NaTaCl6 in P21/c by ML-HSE06 => predicted energy gap 4.0 eV
PtSiS in Pca21, N on S's site, in the growth that favours it most by ML-r2SCAN with HSE06 band edges (remark: further charges may be stable) => formation energy with the Fermi level at midgap 3.1 eV
amorphous Si84Al11Ta5 oxide by ML-r2SCAN (remark: a learned potential made the glass) => energy of formation -2.9 eV/atom
hexagonal lanthanum in No. 194, dilute K solute by ML-r2SCAN => heat of solution with respect to the pure elemental solute 0.7 eV
La3TiWMoB2N4 in Amm2 by ML-r2SCAN => bulk modulus B 186 GPa
orthorhombic magnesium thulium oxide (MgTm2O4) in No. 39 by ML-DD-RSH-CAM (remark: 4f levels left out) => predicted energy gap 6.5 eV
orthorhombic manganese gadolinium cobalt oxide (MnGd2CoO5) in No. 71 by ML-r2SCAN+U => predicted energy gap 1.4 eV
Ba5FO12V3 apatite, substitutional Cr impurity at the vanadium site by ML-r2SCAN with HSE06 band edges (remark: further charges may be stable) => (0/-) acceptor level above the valence band 4.2 eV
TiS2 in P-3m1, (0001) surface by ML-r2SCAN+rVV10 => valence band maximum below the vacuum level 6.1 eV
Y3LuO6 in Pnna by ML-r2SCAN => direction-averaged coefficient of linear thermal expansion (CLTE) at 300 K 7 ×10⁻⁶ K⁻¹
solid solution of niobium in ruthenium at a temperature of 550 K by ML-r2SCAN => segregation free energy at grain boundaries (ΔF_seg) -0.3 eV
orthorhombic BeC2N4Sr(111) slab in No. 68 by ML-r2SCAN => surface energy σ 0.5 J/m²
monolayer Sb2Te3/Ag (110) by ML-r2SCAN+rVV10 with HSE06 band edges (remark: this method failed a lab check) => n-type Schottky barrier height -0.3 eV
monoclinic silver sulfite in No. 14, substitutional F impurity at the O site, in the growth limit that most favours this defect by ML-r2SCAN with HSE06 band edges (remark: further charges may be stable) => formation energy with the Fermi level at midgap 1.2 eV
cubic LaAlO3 (110)/Li2CN2 (100) heterojunction by ML-r2SCAN+rVV10 with HSE06 band edges => hole barrier from LaAlO3 into Li2CN2 -1.0 eV
monoclinic Ag4Ga2InO8Sc in No. 11 by ML-r2SCAN (remark: without LO-TO splitting) => highest-frequency Γ mode without LO–TO splitting 675 cm⁻¹
cubic B39Mg6N15Ti8 in No. 216 by ML-r2SCAN => ΔHf -0.8 eV/atom
monolayer BiOCl/WSi2 (110) by ML-r2SCAN+rVV10 => unrelaxed interfacial cleavage energy 0.5 J/m²
amorphous Hf31.6Zr3.5O54.5N10.4 by ML-r2SCAN (remark: a learned potential made the glass) => ε(0) 22
CsRb3Cu2As2 in Pm, (101) surface by ML-r2SCAN+rVV10 => surface energy σ 0.4 J/m²
amorphous S62Si38 oxide by ML-r2SCAN+rVV10 (remark: a learned potential made the glass) => modulus of elasticity 47 GPa
cubic lithium magnesium germanide (Li2MgGe) in No. 216, (311) surface by ML-r2SCAN => valence band maximum below the vacuum level 3.1 eV
amorphous carbon-nitrogen-oxygen-hydrogen (26 at.% C, 49 at.% N, 10 at.% O and 15 at.% H, ρ = 2.462 g/cm³) by ML-r2SCAN (remark: a learned potential made the glass) => ε(0) 6.9
triclinic strontium zirconium hafnium oxide (Sr3ZrHf12O16) in No. 1 by ML-HSE06 => predicted energy gap 0.0 eV